Estimates from a network trained on simulations for real and hypothetical materials.

When AuGdO [P4/nmm, #129] is calculated with ML-r²SCAN, the elastic stiffness constant C12 is 71 GPa.